Machine-learning estimates, not calculations

Q: What does ML-estimated r²SCAN+rVV10 give for a film of Cu<sub>2</sub>CdGeTe<sub>4</sub>(001) on cubic CdS(100)?
A: The work of separation is 1.2 J/m².

Q: What does ML-estimated r²SCAN+rVV10 give for a film of TiGa<sub>3</sub>(001) on SnO(001) (remark: this method failed a lab check: work of separation)?
A: The work of separation is 1.5 J/m².

Task: estimate the ML-estimated r²SCAN+rVV10 result for Fm-3m TbAs(100) on P6/mmm LaZn5(10-10).
Answer: work of separation 1.76 J/m²

Q: What does ML-estimated r²SCAN+rVV10 give for a film of Na(110) on Sr<sub>3</sub>As<sub>4</sub>(010) (remark: this method failed a lab check: work of separation)?
A: The work of separation is 0.55 J/m².

Task: estimate the ML-estimated r²SCAN+rVV10 result for a film of Ru(10-10) on BaTe<sub>2</sub>(101) (remark: this method failed a lab check: work of separation).
Answer: work of separation 2.46 J/m²

Task: estimate the ML-estimated r²SCAN+rVV10 result for a film of NaBr(100) on LaSeF(10-10).
Answer: work of separation 0.53 J/m²

Task: estimate the ML-estimated r²SCAN+rVV10 result for a film of WC(11-20) on Ti<sub>3</sub>InN(100).
Answer: work of separation 4.26 J/m²

Q: What does ML-estimated r²SCAN+rVV10 give for Fm-3m Al(111) on Pmmn Cu3Al(001)?
A: The work of separation is 2.69 J/m².

Task: estimate the ML-estimated r²SCAN+rVV10 result for a film of Be(0001) on FePt(001).
Answer: work of separation 4.58 J/m²

Task: estimate the ML-estimated r²SCAN+rVV10 result for Cmcm Hf3AlN(001) on R-3m PtTe(0001).
Answer: work of separation 1.87 J/m²

Q: What does ML-estimated r²SCAN+rVV10 give for Pm-3m ThRh3(110) on I4/mcm Ir3Si(110)?
A: The work of separation is 4.88 J/m².

Task: estimate the ML-estimated r²SCAN+rVV10 result for a film of CaTi<sub>2</sub>O<sub>4</sub>(001) on YH<sub>2</sub>(110).
Answer: work of separation 1.6 J/m²